Estimates, from a fitted model

# ML-estimated Debye temperature [K]
N2Co3As3 is 510
MgGa2SnAs4 is 300
As2Se2O11 is 400
ErTlAg4 is 200
Sb5Bi3 is 160
Ca5In4Sb5 (#104) is 210
SrSn0.5Ga0.5Ge is 250
B6Fe4O26Sr8Zn3 is 460
ZrFeP is 470
Ba2Y4HoBr19 is 160
LuNiC is 310
Sr13Nd is 140
La3Co4Ge4 (Immm) is 320
I2Rh15O15 is 350
Sr2CuTe0.06W0.94O6 is 360
Ca2Ti2B2SF2 is 490
HfOP is 410
DyRh3C is 340
Sr2LaOsO6 is 360
Mn2Si (#194) is 550
YFe2Si is 400
Mg0.96Li0.04 is 400
LaTlO3 is 310
BaNi3N is 250